Machine-learning estimates, not calculations

We ran ML-r2SCAN+rVV10 on the Tl(0001)/Mo2C(101) interface (remark: this method has passed no lab check, and failed one on pairs that react) and found that its work of separation (WoS) is 1.82 J/m².
We ran ML-r2SCAN+rVV10 on Al4C3(0001) [R-3m] on top of SrCaSn(001) [Pnma] and found that its work of interfacial separation is 0.78 J/m².
When VH2(111) [Fm-3m] on top of ScPd3(100) [Pm-3m] is calculated with ML-r2SCAN+rVV10, the work of interfacial separation is 2.53 J/m².
We ran ML-r2SCAN+rVV10 on the RuAl(110)/MoSi2(101) interface (remark: this method has passed no lab check, and failed one on pairs that react) and found that its work of separation (WoS) is 4 J/m².
When NdCd(110) [Pm-3m] on top of La2Hf2O7(110) [Fd-3m] is calculated with ML-r2SCAN+rVV10 (remark: this method failed a lab check: work of separation), the work of interfacial separation is 1.11 J/m².
When SrCl2(110) [Fm-3m] on top of BaBiO3(111) [C2/m] is calculated with ML-r2SCAN+rVV10, the work of interfacial separation is 0.79 J/m².
When I4/mmm In(110) on Pm-3m Ti3AlN(110) is calculated with ML-r2SCAN+rVV10, the work of interfacial separation is 2.99 J/m².
When P63/mmc NiAs(10-10) on Pm-3n Nb3Sn(100) is calculated with ML-r2SCAN+rVV10, the work of interfacial separation is 3.23 J/m².
We ran ML-r2SCAN+rVV10 on Li2O(111) [Fm-3m] on top of ZnTe(100) [F-43m] and found that its work of interfacial separation is 0.51 J/m².
When CoSn2(110) [I4/mcm] on top of Cs2PtC2(10-10) [P-3m1] is calculated with ML-r2SCAN+rVV10 (remark: this method failed a lab check: work of separation), the work of interfacial separation is 0.53 J/m².
We ran ML-r2SCAN+rVV10 on the Ce(111)/Li2CO3(001) interface (remark: this method failed a lab check: a work of adhesion's change between two substrates) and found that its work of separation (WoS) is 0.54 J/m².
We ran ML-r2SCAN+rVV10 on ZrTe(10-10) [P-6m2] on top of CoSn(0001) [P6/mmm] and found that its work of interfacial separation is 1.22 J/m².
When RuO2(110) [P42/mnm] on top of SrTl(100) [Pm-3m] is calculated with ML-r2SCAN+rVV10, the work of interfacial separation is 3.12 J/m².
We ran ML-r2SCAN+rVV10 on Co(111) [Fm-3m] on top of VN(100) [Fm-3m] and found that its work of interfacial separation is 2.88 J/m².
We ran ML-r2SCAN+rVV10 on I-42d ZnSiAs2(100) on Fd-3m Si(100) and found that its work of interfacial separation is 1.61 J/m².
When P4/mmm PdHg(110) on R-3m RbHoSe2(0001) is calculated with ML-r2SCAN+rVV10 (remark: this method failed a lab check: work of separation), the work of interfacial separation is 0.36 J/m².
We ran ML-r2SCAN+rVV10 on P42/mnm GeO2(101) on Cmc21 Ca3Ti2O7(100) and found that its work of interfacial separation is 1.13 J/m².
We ran ML-r2SCAN+rVV10 on Mg(0001) [P63/mmc] on top of K2PdCl4(100) [P4/mmm] (remark: this method failed a lab check: work of separation) and found that its work of interfacial separation is 0.46 J/m².
We ran ML-r2SCAN+rVV10 on NiAl(110) [Pm-3m] on top of BaB2Se6(001) [Cmce] (remark: this method failed a lab check: work of separation) and found that its work of interfacial separation is 0.65 J/m².
When Ir(110) [Fm-3m] on top of Bi4Se3(0001) [R-3m] is calculated with ML-r2SCAN+rVV10, the work of interfacial separation is 2.32 J/m².
We ran ML-r2SCAN+rVV10 on TiSi2(001) [Fddd] on top of Au(110) [Fm-3m] and found that its work of interfacial separation is 2.74 J/m².
We ran ML-r2SCAN+rVV10 on TaB2(10-11) [P6/mmm] on top of CsO(010) [Immm] (remark: this method failed a lab check: work of separation) and found that its work of interfacial separation is 0.79 J/m².
When TmAu(110) [Pm-3m] on top of LiC(011) [Immm] is calculated with ML-r2SCAN+rVV10 (remark: this method failed a lab check: work of separation), the work of interfacial separation is 1.03 J/m².
When Nb2B3(010) [Cmcm] on top of Zr9S2(001) [I41/amd] is calculated with ML-r2SCAN+rVV10, the work of interfacial separation is 4.07 J/m².
When LaMg2(100) [Fd-3m] on top of LiPd(10-10) [P-6m2] is calculated with ML-r2SCAN+rVV10, the work of interfacial separation is 2.78 J/m².
We ran ML-r2SCAN+rVV10 on P-3m1 Co2AlSi2(0001) on R-3m PtCoO2(0001) and found that its work of interfacial separation is 5.64 J/m².
When Ta2C(10-10) [P-3m1] on top of InVO4(011) [Cmcm] is calculated with ML-r2SCAN+rVV10 (remark: this method failed a lab check: work of separation), the work of interfacial separation is 3.12 J/m².
We ran ML-r2SCAN+rVV10 on Co2FeGa(100) [Fm-3m] on top of PrBr3(10-11) [P63/m] (remark: this method failed a lab check: work of separation) and found that its work of interfacial separation is 0.79 J/m².
We ran ML-r2SCAN+rVV10 on Ti2O(0001) [P-3m1] on top of YB12(110) [Fm-3m] and found that its work of interfacial separation is 6.07 J/m².
We ran ML-r2SCAN+rVV10 on Cu6Sn5(100) [C2/c] on top of Sr3SiO(100) [Pnma] (remark: this method failed a lab check: work of separation) and found that its work of interfacial separation is 1.47 J/m².
When R-3m Bi2GeTe4(0001) on R-3m RbNdS2(0001) is calculated with ML-r2SCAN+rVV10, the work of interfacial separation is 0.28 J/m².
When Ga(111) [Cmce] on top of RbTmO2(0001) [R-3m] is calculated with ML-r2SCAN+rVV10 (remark: this method failed a lab check: work of separation), the work of interfacial separation is 0.43 J/m².